Machine-learning estimates, not calculations

| compound | space group | system | theory | complex binding energy for (Nb$_{\mathrm{Hf}}$–Ta$_{\mathrm{Hf}}$)$^{-5}$ formed from Nb$_{\mathrm{Hf}}^{-1}$ + Ta$_{\mathrm{Hf}}^{-4}$ (> 0 is attractive) [eV] |
|---|---|---|---|---|
| HfO2 | Pca21 | Nb on Hf's site next to Ta on Hf's site | estimated HSE06 | -0.11 |